Surrogate-model predictions

[estimated DFT-HSE06] α-quartz GeO2 (P3121), As on O's site next to Mg on Ge's site (remark: shallow levels aren't counted): (−/0) level relative to the valence band maximum = 3.51 eV